Predictions of a model fitted to DFT (not first-principles results):

[ML-r2SCAN+U] FeZn2B3O8 (R-3m, no. 166), at 300 K: phononic part of the thermal conductivity = 17.2 W/mK